Formula  Symmetry  Method  Result
Ga1 Mo4 O15 V1  Pmc21  ML-r²SCAN  average linear thermal expansivity at room temperature 7.7 ×10⁻⁶ K⁻¹
B9 Fe4 Mg1 Zr3  P6422  ML-r²SCAN  average linear thermal expansivity at room temperature 6.9 ×10⁻⁶ K⁻¹
Os4 Ru2 Sc3  C2/m  ML-r²SCAN, quasi-harmonic to first order  average linear CTE at room temperature (r2SCAN) 6.5 ×10⁻⁶ K⁻¹
Fe1 Mn1  Pm-3m  ML-r²SCAN, quasi-harmonic to first order  average linear CTE at room temperature (r2SCAN) 12.6 ×10⁻⁶ K⁻¹
S2 Te4 V3  C2/m  ML-r²SCAN+rVV10, quasi-harmonic to first order  average linear CTE at room temperature (r2SCAN) 17.7 ×10⁻⁶ K⁻¹
C2 Co4 Sc1 Si1 Y3  Cm  ML-r²SCAN, quasi-harmonic to first order  average linear CTE at room temperature (r2SCAN) 7.9 ×10⁻⁶ K⁻¹
Hf1 Li2 Mg1 O4  Cm  ML-r²SCAN, quasi-harmonic to first order  average linear CTE at room temperature (r2SCAN) 13.7 ×10⁻⁶ K⁻¹
Bi1 Cu1 O3  Pnma  ML-r²SCAN  average linear thermal expansivity at room temperature 6.7 ×10⁻⁶ K⁻¹